These calculated values have been blurred a little, so none is exact

## quartz (silica) in P3₂21, complex of a F atom occupying an O lattice site and F at an interstitial site (F_O–Fᵢ)
approximate HSE06 results
remark: the host may rearrange around F_O(0); F_i can rearrange into a lower defect
Eb (energy cost of separating the pair) for neutral pair from neutral constituents: 6.42 eV